monoclinic LaNbAs₂O₁₂S (Cc) was studied in ML-r2SCAN, where its Young's modulus equals 60 GPa.

triclinic ReTaO₄ (P1̄) was studied in ML-r2SCAN+U, where its Young's modulus equals 287 GPa.

ZrFeGa5 (P4/mmm) was studied in ML-r2SCAN, where its Young's modulus equals 150 GPa.

Within ML-r2SCAN, YSc4Sn3Au4 (P4/nmm) is found to have a Young's modulus of 109 GPa.

Within ML-r2SCAN, VSc2B2 (P4/mbm) is found to have a Young's modulus of 251 GPa.

Within ML-r2SCAN, tetragonal Cr₂Al₃Y₂B₁₀ (P4̄m2) is found to have a Young's modulus of 384 GPa.

Within ML-r2SCAN+rVV10, triclinic B₅AsN₄ (P1) is found to have a Young's modulus of 322 GPa.

trigonal ordered Hf₀.₈₇₅Ti₀.₁₂₅O₂ (P3̄m1) was studied in ML-r2SCAN+D4, where its Young's modulus equals 231 GPa.

Within ML-r2SCAN+rVV10, Sr16Al7InAg8 (R3m) is found to have a Young's modulus of 40.2 GPa.

triclinic TcTi₁₆Zr₆CeO₄₈ (P1̄) was studied in ML-r2SCAN, where its Young's modulus equals 208 GPa.

trigonal ReCsGeN₄ (P3̄m1) was studied in ML-r2SCAN+rVV10, where its Young's modulus equals 57 GPa.

Within ML-r2SCAN, tetragonal Pd₃Mn₄Ge₅ (P4mm) is found to have a Young's modulus of 82 GPa.